Estimates, from a fitted model

Columns: ML-estimated fundamental band gap [electron volts]; ML-estimated formation enthalpy [eV/atom]; ML-estimated static dielectric constant
RbPrZn0.8Cd0.2S3 is 3.0 -1.7 11.4
TaCs2As2S8 is 2.0 -0.8 11.9
KMoNbO6 (space group Fd-3m) is 3.3 -2.4 24.1
As2GaNa3 is 1.1 -0.54 13.7
NbO16Sr3TmW3 is 3.8 -2.9 16.3
LaTa0.2Nb1.8AgO7 is 3.3 -2.8 46.3
Sr4PSbO is 1.5 -1.7 24.3
CaGd2O7Sc2 (space group P4_2/mnm) is 5.6 -3.8 25.2